Machine-learning estimates, not calculations

| compound | method | remark | result |
|---|---|---|---|
| Dy(0001) (P6₃/mmc) grown on RuAl(110) (Pm3̄m) | ML-estimated r2SCAN+rVV10 | - | work of separation per unit area 3.78 J m⁻² |
| Mg(101̄0) (P6₃/mmc) grown on YCu₅(101̄0) (P6/mmm) | ML-estimated r2SCAN+rVV10 | - | work of separation per unit area 2.06 J m⁻² |
| AcH₂(110) (Fm3̄m) grown on LaAlO₃(101̄4) (R3̄c) | ML-estimated r2SCAN+rVV10 | this method failed a lab check: work of separation | work of separation per unit area 1.17 J m⁻² |
| Fe₃C(010) (Pnma) grown on Au(110) (Fm3̄m) | ML-estimated r2SCAN+rVV10 | - | work of separation per unit area 3.54 J m⁻² |
| W(100) (Im3̄m) grown on BeO(101̄0) (P6₃mc) | ML-estimated r2SCAN+rVV10 | this method failed a lab check: work of separation | work of separation per unit area 1.51 J m⁻² |
| Os(0001) (P6₃/mmc) grown on GaN(111)B (F4̄3m) | ML-estimated r2SCAN+rVV10 | this method failed a lab check: work of separation | work of separation per unit area 3.26 J m⁻² |
| Yb(111) (Fm3̄m) grown on WP₂(111) (Cmc2₁) | ML-estimated r2SCAN+rVV10 | - | work of separation per unit area 2.44 J m⁻² |
| HfS₃(001) (P2₁/m) grown on HfZrO₄(001) (P1̄) [baddeleyite (001)] | ML-estimated r2SCAN+rVV10 | - | work of separation per unit area 0.32 J m⁻² |
| R-3m SrCN2(11-20) on P63/mmc K3Bi(0001) | ML-estimated r2SCAN+rVV10 | - | work of separation per unit area 0.52 J m⁻² |
| I41/amd ScVO4(100) on R-3m GaGeTe(0001) | ML-estimated r2SCAN+rVV10 | - | work of separation per unit area 0.3 J m⁻² |
| VN(001) (rock salt type)/Re(0001) interface | ML-estimated r2SCAN+rVV10 | this method has passed no lab check, and failed one on pairs that react | interface separation energy 2.64 J m⁻² |
| ZrSi(001) (Cmcm) grown on CsAuCl₃(112) (I4/mmm) | ML-estimated r2SCAN+rVV10 | this method failed a lab check: work of separation | work of separation per unit area 2.1 J m⁻² |
| Pbam Ru5Si3(110) on F-43m AlAs(110) | ML-estimated r2SCAN+rVV10 | this method failed a lab check: work of separation | work of separation per unit area 2.79 J m⁻² |
| SrHg(110) (Pm3̄m) grown on MoSe₂(0001) (P6₃/mmc) | ML-estimated r2SCAN+rVV10 | this method failed a lab check: work of separation | work of separation per unit area 0.82 J m⁻² |
| MoB(001) (I4₁/amd) grown on Ag₃Sn(100) (Pmmn) | ML-estimated r2SCAN+rVV10 | - | work of separation per unit area 2.23 J m⁻² |
| ZrTe₅(010) (Cmcm) grown on Ta(110) (Im3̄m) | ML-estimated r2SCAN+rVV10 | - | work of separation per unit area 1.88 J m⁻² |